{"compound": "calcium magnesium selenide (Ca2MgSe3)", "space_group": "No. 71", "system": "V_{Se}, in the growth that favours it most", "method": "ML-r2SCAN+rVV10 with HSE06 band edges", "remark": "further charges may be stable", "E_f(q = -1, EF = E_VBM) [eV]": 4.92}
{"compound": "Be2GeSiP4", "space_group": "I-4", "system": "Ir on Be's site, in the growth that favours it most", "method": "ML-r2SCAN with HSE06 band edges", "remark": "further charges may be stable", "E_f(q = -1, EF = E_VBM) [eV]": 4.16}
{"compound": "barium magnesium molybdenum oxide (Ba2MgMoO6)", "space_group": "No. 225", "system": "Mg_{Ba}, in the growth that favours it most", "method": "ML-r2SCAN with HSE06 band edges", "remark": "further charges may be stable", "E_f(q = -1, EF = E_VBM) [eV]": 6.13}
{"compound": "zircon-type ZrSiO4", "system": "F_{O}, in the growth that favours it most", "method": "ML-r2SCAN with HSE06 band edges", "remark": "further charges may be stable", "E_f(q = -1, EF = E_VBM) [eV]": 7.66}
{"compound": "GaBP2", "space_group": "No. 160", "system": "Si_{Ga}, in the growth that favours it most", "method": "ML-r2SCAN with HSE06 band edges", "remark": "further charges may be stable", "E_f(q = -1, EF = E_VBM) [eV]": 3.47}
{"compound": "SiP", "space_group": "No. 167", "system": "Mn_{P}, in the growth that favours it most", "method": "ML-r2SCAN+rVV10 with HSE06 band edges", "remark": "further charges may be stable", "E_f(q = -1, EF = E_VBM) [eV]": 2.61}
{"compound": "Ba-Ca-Bi compound Ba2CaBi2", "space_group": "No. 36", "system": "V_{Bi}, in the growth that favours it most", "method": "ML-r2SCAN+rVV10 with HSE06 band edges", "remark": "further charges may be stable", "E_f(q = -1, EF = E_VBM) [eV]": 3.47}
{"compound": "strontium cobalt oxide (Sr4Co3O10)", "space_group": "No. 14", "system": "N_{O}, in the growth that favours it most", "method": "ML-r2SCAN with HSE06 band edges", "remark": "further charges may be stable", "E_f(q = -1, EF = E_VBM) [eV]": 5.36}
{"compound": "Cu2ZnSiS4", "space_group": "No. 121", "system": "Al_{Si}, in the growth that favours it most", "method": "ML-r2SCAN with HSE06 band edges", "remark": "further charges may be stable", "E_f(q = -1, EF = E_VBM) [eV]": 1.26}
{"compound": "Bi4Sb2CO12", "space_group": "P-1", "system": "Sb vacancy, in the growth that favours it most", "method": "ML-r2SCAN with HSE06 band edges", "remark": "further charges may be stable", "E_f(q = -1, EF = E_VBM) [eV]": 5.91}
{"compound": "Cu2BeGeSe4", "space_group": "No. 31", "system": "V_{Be}, in the growth that favours it most", "method": "ML-r2SCAN+rVV10 with HSE06 band edges", "remark": "further charges may be stable", "E_f(q = -1, EF = E_VBM) [eV]": 1.22}
{"compound": "Ta-Ni-Al-Bi compound Ta2Ni2AlBi", "space_group": "No. 122", "system": "substitutional vanadium impurity at the bismuth site, in the growth that favours it most", "method": "ML-r2SCAN with HSE06 band edges", "remark": "further charges may be stable", "E_f(q = -1, EF = E_VBM) [eV]": 2.69}
{"compound": "AgBeGaTe3", "space_group": "Cm", "system": "Ga on Be's site, in the growth that favours it most", "method": "ML-r2SCAN+rVV10 with HSE06 band edges", "remark": "further charges may be stable", "E_f(q = -1, EF = E_VBM) [eV]": 2.06}
{"compound": "aluminum indium gallium sulfide (Al2InGaS6)", "space_group": "No. 8", "system": "Ga_{Al}, in the growth that favours it most", "method": "ML-r2SCAN+rVV10 with HSE06 band edges", "remark": "further charges may be stable", "E_f(q = -1, EF = E_VBM) [eV]": 3.26}
{"compound": "ordered CdTe0.25Se0.75", "space_group": "No. 215", "system": "Se_{Te}, in the growth that favours it most", "method": "ML-r2SCAN with HSE06 band edges", "remark": "further charges may be stable", "E_f(q = -1, EF = E_VBM) [eV]": 2.34}
{"compound": "tungsten nickel sulfide (WNiS4)", "space_group": "No. 187", "system": "Pm_{Ni}, in the growth that favours it most", "method": "ML-r2SCAN+rVV10 with HSE06 band edges", "remark": "further charges may be stable", "E_f(q = -1, EF = E_VBM) [eV]": 4.70}
{"compound": "titanium tin oxide (TiSnO3)", "space_group": "No. 11", "system": "F_{O}, in the growth that favours it most", "method": "ML-r2SCAN+rVV10 with HSE06 band edges", "remark": "further charges may be stable", "E_f(q = -1, EF = E_VBM) [eV]": 3.80}
{"compound": "Na2Mg2AsP", "space_group": "P4mm", "system": "S on P's site, in the growth that favours it most", "method": "ML-r2SCAN with HSE06 band edges", "remark": "further charges may be stable", "E_f(q = -1, EF = E_VBM) [eV]": 3.85}
{"compound": "MgZn2S3", "space_group": "Imm2", "system": "interstitial H, in the growth that favours it most", "method": "ML-r2SCAN with HSE06 band edges", "remark": "further charges may be stable", "E_f(q = -1, EF = E_VBM) [eV]": 4.47}
{"compound": "K2MgSn", "space_group": "P21/m", "system": "Ge on K's site, in the growth that favours it most", "method": "ML-r2SCAN with HSE06 band edges", "remark": "further charges may be stable", "E_f(q = -1, EF = E_VBM) [eV]": 2.21}
{"compound": "Rb-Al-Bi compound Rb3Al2Bi3", "space_group": "No. 63", "system": "V_{Rb}, in the growth that favours it most", "method": "ML-r2SCAN+rVV10 with HSE06 band edges", "remark": "further charges may be stable", "E_f(q = -1, EF = E_VBM) [eV]": 0.88}
{"compound": "HfSe2", "space_group": "P-3m1", "system": "Nb on Hf's site, in the growth that favours it most", "method": "ML-r2SCAN+rVV10 with HSE06 band edges", "remark": "further charges may be stable", "E_f(q = -1, EF = E_VBM) [eV]": 1.48}
{"compound": "lithium lanthanum arsenide (Li9La2As5)", "space_group": "No. 186", "system": "As_{i}, in the growth that favours it most", "method": "ML-r2SCAN with HSE06 band edges", "remark": "further charges may be stable", "E_f(q = -1, EF = E_VBM) [eV]": 2.66}
{"compound": "Si3As2", "space_group": "No. 194", "system": "V_{As}, in the growth that favours it most", "method": "ML-r2SCAN with HSE06 band edges", "remark": "further charges may be stable", "E_f(q = -1, EF = E_VBM) [eV]": 3.03}